crystal & method & remark & work of separation [J/m²] \\
\hline
NiAl(111)/AgGaSe₂(110) interface & ML-r2SCAN+rVV10 & this method failed a lab check & 1.8 \\
ZrB₁₂(100)/LaS(100) interface & ML-r2SCAN+rVV10 & this method failed a lab check & 2.1 \\